Surrogate-model predictions

| formula | method | remark | result |
|---|---|---|---|
| LaZn5(10-10)/LaGa2(0001) interface | ML-predicted r²SCAN+rVV10 | - | ideal work of separation (W_sep) 2.3 J/m^2 |
| film of Sc(0001) on Zr-terminated CaZrO3(010) | ML-predicted r²SCAN+rVV10 | this method failed a lab check: a work of adhesion's change between two substrates | separation work 2 J/m^2 |
| BaAgP(0001)/AlSb(111)B interface | ML-predicted r²SCAN+rVV10 | - | ideal work of separation (W_sep) 1.4 J/m^2 |
| VIr3(111)/CaTi2O4(001) interface | ML-predicted r²SCAN+rVV10 | - | ideal work of separation (W_sep) 2.9 J/m^2 |
| PtSi(011)/PdTe(10-10) interface | ML-predicted r²SCAN+rVV10 | - | ideal work of separation (W_sep) 1.6 J/m^2 |
| P63/mmc CuS(0001) on R-3m RbLaO2(0001) | ML-predicted r²SCAN+rVV10 | this method failed a lab check: work of separation | ideal work of separation (W_sep) 0.6 J/m^2 |
| RhSi(111)/ScNi2(100) interface | ML-predicted r²SCAN+rVV10 | - | ideal work of separation (W_sep) 4.2 J/m^2 |
| rhombohedral BaTiO3(11-20)/AgLaOS(001) interface | ML-predicted r²SCAN+rVV10 | - | ideal work of separation (W_sep) 0.7 J/m^2 |
| Ta3Al2C(100)/HfH2(112) interface | ML-predicted r²SCAN+rVV10 | - | ideal work of separation (W_sep) 3.5 J/m^2 |
| P-6m2 MoP(10-11) on I4/mcm TiSb2(101) | ML-predicted r²SCAN+rVV10 | - | ideal work of separation (W_sep) 2.8 J/m^2 |
| Im-3m Ta(110) on P-3m1 SrMg2Sb2(0001) | ML-predicted r²SCAN+rVV10 | this method failed a lab check: work of separation | ideal work of separation (W_sep) 1.7 J/m^2 |
| NdMg2(111)/rhombohedral MoS2(0001) interface | ML-predicted r²SCAN+rVV10 | this method failed a lab check: work of separation | ideal work of separation (W_sep) 1.3 J/m^2 |
| SrS(100)/CaSnF6(11-20) interface | ML-predicted r²SCAN+rVV10 | - | ideal work of separation (W_sep) 0.7 J/m^2 |
| MgB2(10-10)/Ni3N(0001) interface | ML-predicted r²SCAN+rVV10 | - | ideal work of separation (W_sep) 4.7 J/m^2 |
| Pm-3m PbTiO3(100) on R-3m Sr3P2O8(0001) | ML-predicted r²SCAN+rVV10 | - | ideal work of separation (W_sep) 0.8 J/m^2 |
| KO(110)/CaF2(110) interface | ML-predicted r²SCAN+rVV10 | - | ideal work of separation (W_sep) 0.7 J/m^2 |